Estimates for ideal, clean interfaces

{"compound": "R-3m RbLuS2(0001) on R-3m Tl2O(0001)", "method": "ML-r²SCAN+rVV10", "work of separation [J/m²]": 0.25}
{"compound": "Mo₂C (010) with a TaN (10-10) [P-62m] overlayer", "method": "ML-r²SCAN+rVV10", "work of separation [J/m²]": 5.19}
{"compound": "Fm-3m PbSe(111) on F-43m SiC(100)", "method": "ML-r²SCAN+rVV10", "work of separation [J/m²]": 1.65}
{"compound": "Pnnm RuAs2(101) on Pna21 ZnCl2(010)", "method": "ML-r²SCAN+rVV10", "work of separation [J/m²]": 0.9}
{"compound": "NbGa₃ (001) with a MoSi₂ (001) overlayer", "method": "ML-r²SCAN+rVV10", "work of separation [J/m²]": 3.07}
{"compound": "GeSe (100) with a V₆Si₅ (010) overlayer", "method": "ML-r²SCAN+rVV10", "remark": "this method failed a lab check: work of separation", "work of separation [J/m²]": 1.74}
{"compound": "NdSb (100) with a Nb₃Te (100) overlayer", "method": "ML-r²SCAN+rVV10", "work of separation [J/m²]": 1.86}
{"compound": "Rb₂S₃ (010) with a TaN (10-11) [P-6m2] overlayer", "method": "ML-r²SCAN+rVV10", "remark": "this method failed a lab check: work of separation", "work of separation [J/m²]": 3.22}
{"compound": "Zn (0001) with a Zr₂Se (010) overlayer", "method": "ML-r²SCAN+rVV10", "work of separation [J/m²]": 2.13}
{"compound": "Na(110) on CaWO4(112) (scheelite structure)", "method": "ML-r²SCAN+rVV10", "remark": "this method failed a lab check: a work of adhesion's change between two substrates", "work of separation [J/m²]": 0.65}
{"compound": "Pm-3m ZrRu(110) on P42/mnm TiO2(101)", "method": "ML-r²SCAN+rVV10", "remark": "this method failed a lab check: work of separation", "work of separation [J/m²]": 2.69}
{"compound": "P4/mmm CoPt(101) on P-3m1 Zr5Te6(10-11)", "method": "ML-r²SCAN+rVV10", "work of separation [J/m²]": 1.63}
{"compound": "I41/amd YSi2(001) on P-6m2 ZrTe(11-20)", "method": "ML-r²SCAN+rVV10", "work of separation [J/m²]": 1.52}
{"compound": "Cu₂ZnGeS₄ (001) with a NdRhO₃ (100) overlayer", "method": "ML-r²SCAN+rVV10", "work of separation [J/m²]": 1.05}
{"compound": "SrSb₂O₆ (11-20) with a PrMg (111) overlayer", "method": "ML-r²SCAN+rVV10", "remark": "this method failed a lab check: work of separation", "work of separation [J/m²]": 3.87}
{"compound": "Fm-3m Au(110) on I4/mmm HfH2(101)", "method": "ML-r²SCAN+rVV10", "work of separation [J/m²]": 2.62}